Output of a DFT surrogate

With ML-r²SCAN, we obtain for Ag3Ni3TeO8 (C2/m, monoclinic) an estimated E_gap of 0.00 eV.

With ML-r²SCAN+rVV10, we obtain for neutral V_Ag in AgBeCd2InTeS4 (P1, triclinic) (Ag-rich limit) an E_form of 1.10 eV.

With ML-HSE06 + spin-orbit coupling, we obtain for the interface of In0.125Ga0.875As0.5625P0.4375 with Ge0.0625Si0.9375, pseudomorphic on Ge0.9Sn0.1(001) (remark: this method failed a lab check) a VBM of In0.125Ga0.875As0.5625P0.4375 relative to Si0.9375Ge0.0625 of -0.10 eV.

With ML-HSE, we obtain for Cs2KMgInFe3 (P2_12_12_1, orthorhombic) an estimated E_gap of 0.76 eV.

With ML-r²SCAN+rVV10, we obtain for Ge4Te9 (Pca2_1, orthorhombic) a m_e* of 0.79 m_0.

With ML-LDA, we obtain for a (101)-oriented surface of Fe2Re intermetallic (I4/mmm, tetragonal) a surface energy σ of 3.49 J/m^2.

With ML-r²SCAN with HSE06's shift, we obtain for glassy Ca–W–As–S (17 at.% Ca, 11 at.% W, 4 at.% As and 68 at.% S) (remark: a learned potential made the glass; this method failed a lab check) an estimated Tauc-plot optical bandgap of 2.28 eV.

With ML-RPBE, we obtain for a (112)-oriented surface of strontium molybdenum oxide (SrMo2O6) (P4/mmm, tetragonal) a N adsorption energy (RPBE) of 0.46 eV.